Mg₂SiCr₃ (Pmm2) was studied in ML-DFT-r2SCAN, where its bulk modulus B equals 68 GPa.
Within ML-r2SCAN+rVV10, K₄NaTlS₄ (I222) is found to have a bulk modulus B of 22.1 GPa.
Bi2ZnTiMoO9 (P1) was studied in ML-r2SCAN+rVV10, where its bulk modulus B equals 83 GPa.
Within ML-r2SCAN+U+rVV10, Zn₄MnRe₂As₄TeO₂₆ (P1̄) is found to have a bulk modulus B of 89 GPa.